Estimates for ideal, clean interfaces

At the surrogate r2SCAN+rVV10 level, a tantalum dioxide (110) (P4_2/mnm)/tin(110) (I4_1/amd) stack shows a work of separation W_sep of 1 J m-2. At the surrogate r2SCAN+rVV10 level, Fd-3m ZrMo2(110) on P42/mnm SnO2(100) (remark: this method failed a lab check: work of separation) shows a work of separation W_sep of 4.3 J m-2. At the surrogate r2SCAN+rVV10 level, a tantalum dioxide (100) (P4_2/mnm)/Cu2SnTe3(101) (Imm2) stack shows a work of separation W_sep of 0.4 J m-2. According to surrogate r2SCAN+rVV10, a Ti2GaN(0001) (P6_3/mmc)/carbon(111) (Fd-3m) stack (remark: this method failed a lab check: work of separation) has a work of separation W_sep of 7.1 J m-2. At the surrogate r2SCAN+rVV10 level, a Ta2Ni(211) (I4/mcm)/tin selenide (100) (Pnma) stack (remark: this method failed a lab check: work of separation) shows a work of separation W_sep of 2.4 J m-2. According to surrogate r2SCAN+rVV10, a sodium fluoride (100) (Fm-3m)/Ba4As2O(001) (I4/mmm) stack has a work of separation W_sep of 0.4 J m-2. At the surrogate r2SCAN+rVV10 level, an iron(111) (Im-3m)/beryllium(0001) (P6_3/mmc) stack shows a work of separation W_sep of 4.1 J m-2. At the surrogate r2SCAN+rVV10 level, a cesium lead chloride (100) (Pm-3m)/zinc sulfide (100) (F-43m) stack shows a work of separation W_sep of 0.7 J m-2.